Fd-3m ZnAl2S4(110) on Amm2 BaTiO3(010) by ML-r²SCAN+rVV10 with HSE06 band edges → band offset VBM(ZnAl2S4) − VBM(BaTiO3) 1.2 eV
Pbcn CaB2O4(101)/F-43m GaN(110) heterostructure, fit 3 by ML-r²SCAN+rVV10 with HSE06 band edges → band offset VBM(CaB2O4) − VBM(GaN) -1.9 eV
R-3m GaGeTe(0001)/R-3c AlF3(01-12) heterostructure by ML-r²SCAN+rVV10 with HSE06 band edges → band offset VBM(GaGeTe) − VBM(AlF3) 7.0 eV
F-43m BP(111)B/P63/mmc SrIn2P2(0001) heterostructure by ML-r²SCAN+rVV10 with HSE06 band edges → band offset VBM(BP) − VBM(SrIn2P2) -0.5 eV
Fm-3m SrO(100)/Cmc21 Zn2PN3(100) heterostructure by ML-r²SCAN+rVV10 with HSE06 band edges → band offset VBM(SrO) − VBM(Zn2PN3) -1.0 eV
P-3m1 Ba5Nb4O15(0001)/Pm-3m SrTiO3(100) heterostructure by ML-r²SCAN+rVV10 with HSE06 band edges → band offset VBM(Ba5Nb4O15) − VBM(SrTiO3) -0.7 eV
P212121 Ag2GeO3(011) on Fm-3m NaCl(110), fit 3 by ML-r²SCAN+rVV10 with HSE06 band edges → band offset VBM(Ag2GeO3) − VBM(NaCl) 2.1 eV
F-43m GaP(110) on I-42d CuAlS2(101) by ML-r²SCAN+rVV10 with HSE06 band edges → band offset VBM(GaP) − VBM(CuAlS2) 0.4 eV